Machine-learning estimates, not calculations

According to ML-estimated r2SCAN+rVV10, a SrCuAs(10-10)/strontium oxide (100) junction has a work of separation of 0.82 J/m².